Predictions of a model fitted to DFT for known or invented materials (not calculations):

According to ML-r2SCAN, LaNiAs2 (space group I-4m2) has a ħω_p of 3.93 eV.
At the ML-r2SCAN level, ZrMoGa3 (space group P-1) shows a ħω_p of 2.70 eV.
At the ML-r2SCAN level, triclinic Ni₂GaSb₂ (space group P1) shows a ħω_p of 4.09 eV.
At the ML-r2SCAN level, Mg2PdGa4 (space group I4/mmm) shows a ħω_p of 5.57 eV.
At the ML-r2SCAN level, hexagonal La₃Y₂Pt₄Rh₂Au₃ (space group P6̄m2) shows a ħω_p of 2.66 eV.
According to ML-r2SCAN, tetragonal ZrCuSi (space group P4/nmm) has a ħω_p of 4.04 eV.
According to ML-r2SCAN, hexagonal Tb₂Ga₃Cu₄Ni₈ (space group P6/mmm) has a ħω_p of 3.62 eV.
At the ML-r²SCAN+rVV10, from the Fermi surface level, Dy6MgLa2HfS14 (space group I4/mmm) shows a mean plasma frequency of 2.24 eV.
At the ML-r2SCAN level, Mn5Pd6In (space group Immm) shows a ħω_p of 2.96 eV.
At the ML-r2SCAN level, Sc2Nb2CuAgSb2 (space group Pm) shows a ħω_p of 2.13 eV.
According to ML-r²SCAN, from the Fermi surface, Sc2NiAl (space group Im-3m) has a mean plasma frequency of 4.29 eV.
According to ML-r2SCAN, tetragonal BaIrGe₃ (space group P4/nmm) has a ħω_p of 3.92 eV.
According to ML-r2SCAN, hexagonal Zr₂ZnIn₂Bi₈Pd₂ (space group P6̄2m) has a ħω_p of 3.40 eV.
At the ML-r2SCAN level, hexagonal Y₃Rh₉In₃P₂ (space group P6̄2m) shows a ħω_p of 2.85 eV.
According to ML-r2SCAN, monoclinic Bi₂Pd₂Mn₃ (space group C2/m) has a ħω_p of 3.33 eV.
At the ML-r2SCAN level, tetragonal La₆MnCrCoAu (space group P4/mmm) shows a ħω_p of 2.82 eV.